Estimates, from a fitted model

# ML-estimated index of refraction
CsErO₂ (R-3m, rhombohedral): 1.93
O₁₂SSc₆: 1.97
Br₃LaMn₂O₈: 2.02
Ca₂O₈Si₂Ti: 1.78
Ba3FeSe4Cl (Pnma): 2.41
Ca₃Ir₂O₂₁P₆: 1.73
In₆SbSe₁₀: 2.94
F₈IO₂P: 1.40
K3Nb3In2O12: 1.85
K4Cd2Pb3O8: 2.21
KAlH2PdO5: 1.94
MgBr2O7H2: 1.67
Mg₂O₁₂Rb₂Te₃: 1.77
LiMnO₆Te₂: 2.01
Fe₃GdO₈Sn: 2.30
Ba₃Fe₂O₁₂Si₃: 1.80
KAlTiO4: 1.67
Cl₁₀Cu₃K₄: 1.70
HKO₄Se: 1.52
K4EuZr2I14: 2.07
La₆O₁₃Zn₄: 2.10